Please note that all values here are machine-learned estimates of the indicated method's results, not actual calculations or measurements. Some random noise has been added.

The binding energy (neutral pair relative to its separate neutral parts, positive if bound) obtained with ML-estimated HSE06 for Sb on the O sublattice immediately neighbouring Bi substituting for O in Al2O3 (R-3c) is 2.4 eV.
With exchange and correlation described by ML-estimated HSE06, the binding energy (neutral pair relative to its separate neutral parts, positive if bound) for a pair of adjacent defects in SiGe comprising an extra Cu atom between lattice sites and the Nb interstitial is 0.9 eV.
The short answer is that the ML-estimated r2SCAN energy of segregation (dopant at the optimal interface site minus dopant in the semiconductor) for a single Mn interstitial at the buried interface of Ti5Si3-covered Ge(001) (remark: an idealized interface) is -3.61 eV.
As for the K (bcc)/SiGe(110) heterointerface hosting the C_i defect (remark: an idealized interface), the segregation energy (dopant energy at the best interface site minus that inside the semiconductor) with ML-estimated r2SCAN comes out at -2.0 eV.
With ML-estimated HSE06, the pairwise binding energy for the nearest-neighbour configuration of the Ni interstitial and the Pt_i defect in silicon (remark: all defects neutral) is 1.4 eV.
The pair binding energy (neutral charge states, negative if unbound) for the Au_i defect in the first coordination shell of one Cr atom in an interstitial position in wurtzite BeO, according to ML-estimated HSE06, is 2.8 eV.
Within ML-estimated r2SCAN, the segregation energy (minimum dopant energy over interface sites minus its energy within the semiconductor) for the Sr/Si(111) heterointerface hosting a substitutional Sn atom (remark: an idealized interface) comes to -0.70 eV.
